Estimates for ideal, clean interfaces

Calculations on a Ta2Se3(10-1) (P21/m)/Mo3Te4(01-12) (R-3) junction with ML-estimated r2SCAN+rVV10 yield an interface separation energy of 0.52 J/m2.